Read every value below as a machine-learned estimate of what the stated method would give, not as a calculation or measurement. Some random noise has been added.

For reference, the ML-predicted r²SCAN+rVV10 relaxed work of adhesion for an interface holding 1.1e15 S atoms per square centimetre between Sn(100) and TiN(001) (remark: this method has passed no lab check, and failed one on pairs that react) is 1.37 J/m².
For Al(001) bonded to MoSi2(001) with 1.1e15 atoms/cm² of H in between (remark: not checked against measurements), we find the ML-predicted DFT (r2SCAN) separation energy per unit area (after relaxation, impurity kept on the side that minimizes the energy) to be 0.5 J/m².
The ML-predicted DFT (r2SCAN) prediction for the relaxed separation work of the interface between Al(111) and HfSi2(101) containing B at an areal density of 10.0 nm^-2 (remark: not checked against measurements) is about 1.8 J/m².
Note that the ML-predicted r²SCAN+rVV10 relaxed work of separation (impurity left on the energetically preferred surface) for CuAu(101)/WSi2(101) with S at an areal density of 12.0 nm^-2 between film and substrate (remark: this method has passed no lab check, and failed one on pairs that react) is about 1.0 J/m².
Note that the ML-predicted r²SCAN+rVV10 separation energy per unit area (after relaxation, impurity kept on the side that minimizes the energy) for the Hf(0001)-on-baddeleyite-type HfO2(111) interface carrying C at an areal density of 12.3 nm^-2 (remark: this method failed a lab check: a work of adhesion's change between two substrates) is 0.18 J/m².
In the ML-predicted DFT (r2SCAN) description of Ir(111) bonded to RuO2(101) with H at a coverage of 0.20 ML in between (remark: not checked against measurements), the impurity-modified work of separation is 1.58 J/m².
For the RuAl(110)/bixbyite-type In2O3(110) boundary decorated with 2.8 atoms/nm² of Ti (remark: not checked against measurements), we find the ML-predicted DFT (r2SCAN) relaxed work of separation (impurity left on the energetically preferred surface) to be 2.3 J/m².
Within the ML-predicted r²SCAN+rVV10 approximation, the work of separation (relaxed, with the impurity staying on whichever surface gives the lower energy) for CeO2(111) covered first with H at an areal density of 11.2 nm^-2 and then with In(101) (remark: this method failed a lab check: a work of adhesion's change between two substrates) takes the value about 0.6 J/m².
In ML-predicted r²SCAN+rVV10, the relaxed work of separation associated with the CuAu(101)/YB6(111) interface after the addition of Cr at a coverage of 3/4 ML (remark: this method has passed no lab check, and failed one on pairs that react) is about 3.4 J/m².
The relaxed work of adhesion for the Ni(111)-on-tetragonal zirconia-type ZrO2(101) interface carrying a sheet density of 4.4e14 Zr atoms per cm² (remark: not checked against measurements), according to ML-predicted DFT (r2SCAN), is 1.06 J/m².
This section concerns Ru(0001) deposited over 1.1e15 atoms/cm² of C on LiTaO3(10-10) (remark: not checked against measurements), whose relaxed work of separation (cost per unit area of detaching the film, with the impurity on the more favourable face) in ML-predicted DFT (r2SCAN) is 0.9 J/m².
As for Mo(110) on NaCl(110) with a sheet density of 6.1e14 F atoms per cm² where the two meet (remark: this method failed a lab check: a work of adhesion's change between two substrates), the film-substrate work of separation (including relaxation, with the impurity remaining on the surface where it is more stable) with ML-predicted r²SCAN+rVV10 comes out at about 0.9 J/m².
With the ML-predicted DFT (r2SCAN) functional, the relaxed work of adhesion for Nb(110) deposited over 0.94 ML of Mn on Zr-terminated CaZrO3(010) (remark: not checked against measurements) works out to 1.6 J/m².
